Q: What does ML-DFT-r2SCAN give for ScGaSiO$_5$ (#9)?
A: The ε$_{inf}$ is 3.49.

Task: estimate the ML-r²SCAN+rVV10 result for the (21-30) surface of Ba2PdAg (P63/mmc).
Answer: work function φ 2.35 eV

Task: estimate the ML-DFT-r2SCAN result for glassy BaO–SiO$_2$–Al$_2$O$_3$–HfO$_2$ (62 mol% BaO, 19.3 mol% SiO$_2$, 7 mol% Al$_2$O$_3$, 11.8 mol% HfO$_2$) (remark: a learned potential made the glass).
Answer: low-frequency dielectric constant 13.5

Task: estimate the ML-DFT-r2SCAN result for HoTi$_{31}$C$_{31}$H (#8).
Answer: G 186 GPa

Task: estimate the ML-DFT-r2SCAN result for LaV$_3$O$_9$ (#2).
Answer: bulk elastic modulus 48.3 GPa

Q: What does ML-r²SCAN, quasi-harmonic to first order give for Sr2MgZn2Cr2O8 (Pc)?
A: The average linear CTE at 300 K (r2SCAN) is 9.2 ppm/°C.

Task: estimate the ML-r²SCAN, quasi-harmonic to first order result for MgPdTeO$_6$ (#102).
Answer: average linear CTE at 300 K (r2SCAN) 5.1 ppm/°C

Task: estimate the ML-r²SCAN with hybrid band edges result for a-Ge$_{0.7}$Sn$_{0.3}$O$_2$ on InGaP$_2$ (remark: a learned potential made the glass; this method failed a lab check).
Answer: conduction band offset ΔE$_c$ (positive if lower in InGaP$_2$) -0.06 eV

Q: What does ML-DFT-r2SCAN give for Ru$_5$Rh (#38)?
A: The estimated bandgap is 0.00 eV.

Task: estimate the ML-r²SCAN+rVV10 result for Cs$_2$HgSb$_4$Se$_8$ (#2).
Answer: conduction-band effective mass 0.69 m₀

Q: What does ML-DFT-r2SCAN give for ZnCr2ZrSe6 (Cm)?
A: The total (electronic + ionic) dielectric constant is 19.4.

Q: What does ML-DFT-HSE06 give for a V$_\text{Al}$ center in GdAlS$_3$ (#9) (remark: further charges may be stable)?
A: The (+1/0) thermodynamic transition level above the valence band edge is 1.11 eV.